ML-DFT (r2SCAN) predicts that Au$_5$Pd (R32, No. 155) has an ω$_p$,min of 7.19 eV.